Surrogate-model predictions for real and hypothetical materials (not first-principles results)

When La6AlS5 (C2/m) is calculated with ML-r²SCAN+rVV10, the bulk modulus is 77 GPa.
When the (201) surface of La2Pd2Au (P4/mbm) is calculated with an ML model of the study of adsorption in HSE06 (starting from r²SCAN+rVV10's structures), the adsorption energy of O by HSE06 is -1.63 eV.
We ran ML-r²SCAN+rVV10 with HSE06 band edges on monolayer HfSe2 on In(001) (remark: this method failed a lab check) and found that its electron barrier is 0.21 eV.
When Cs2Ca2P6O18·2H2O (P21/c) is calculated with ML-r²SCAN+U, the shear modulus is 17.1 GPa.
We ran ML-r2SCAN on Se8Te (P-62m) and found that its mean linear thermal expansion at 300 K is 20.5 ppm/K.
We ran ML-r2SCAN on the Nb₂WO₈ (111) surface (P2₁/c, No. 14) and found that its surface energy is 0.70 J/m².
We ran an ML model of a dielectric-dependent hybrid + SOC on the interface of BaHf₀.₂₅Ti₀.₇₅O₃ with YScO₃, (001) orientation, at the in-plane lattice constant of CaZr₀.₇₅Ti₀.₂₅O₃ (remark: this method failed a lab check) and found that its electron barrier from the first layer into the second is 3.23 eV.
We ran ML-r²SCAN with HSE06 band edges on nitrogen replacing oxygen in Li₄Ca₃O₅ (R-3m, No. 166) (remark: further charges may be stable) and found that its transition level above valence band (+1/0) is 1.14 eV.